1. orthorhombic Ag3PSe4 (010) with a cubic GaN (110) overlayer: ML-r²SCAN+rVV10 (remark: this method failed a lab check) W_sep 0.76 J m-2
2. P63/mmc Ru(0001) on P6422 TaSi2(10-11): ML-r²SCAN+rVV10 (remark: this method failed a lab check) W_sep 4.71 J m-2
3. cubic Ge (110) with an orthorhombic InSbS3 (001) overlayer, lattice match 4: ML-r²SCAN+rVV10 (remark: this method failed a lab check) W_sep 0.66 J m-2
4. cubic Ge (110) with a cubic K2PtCl6 (111) overlayer, lattice match 2: ML-r²SCAN+rVV10 (remark: this method failed a lab check) W_sep 0.50 J m-2
5. tetragonal Nb4N5 (001) with a cubic BaTe (100) overlayer: ML-r²SCAN+rVV10 (remark: this method failed a lab check) W_sep 0.73 J m-2
6. orthorhombic CoGe2 (201) with a β-Ta2N (10-10) overlayer: ML-r²SCAN+rVV10 (remark: this method failed a lab check) W_sep 3.29 J m-2
7. cubic YNiBi (110) with a rhombohedral NaInSe2 (10-11) overlayer, lattice match 3: ML-r²SCAN+rVV10 (remark: this method failed a lab check) W_sep 1.15 J m-2
8. orthorhombic SrNbO3 (010) with a cementite-type Cr3C (001) overlayer: ML-r²SCAN+rVV10 (remark: this method failed a lab check) W_sep 3.58 J m-2